Machine-learning estimates, not calculations

Formula & Theory & Remark & Work of separation [J/m²] \\
\hline
NbSb$_2$(20-1) (C2/m)/HfO$_2$(100) (Pca2$_1$) interface & ML-predicted r²SCAN+rVV10 & this method failed a lab check: work of separation & 0.79 \\